# Approximate values from a learned model for possibly hypothetical materials (not calculations)

[ML-r2SCAN meta-GGA] Ag3Ge (I4/mmm): shear elastic modulus = 22.2 GPa
[ML-r2SCAN+rVV10] BaGe2Sb4 (Pnma, no. 62): electron effective mass m* = 0.29 mₑ
[an ML model of a dielectric-dependent hybrid+SOC] LaGaO3/Ba0.5Sr0.5TiO3 on BiInO3(001) (remark: this method failed a lab check): CBM of Ba0.5Sr0.5TiO3 relative to LaGaO3 = -1.77 eV
[ML-r2SCAN+U+rVV10] Pb4InTl3Pu4Br24 (P-31c, no. 163): effective mass (holes) = 10.6 mₑ